Learned estimates of DFT results for known or invented materials.

According to ML-r2SCAN+rVV10, ordered Rb<sub>0.5</sub>K<sub>0.5</sub>AgBr<sub>2</sub> [I222] has a predicted band-gap energy of 1.83 eV.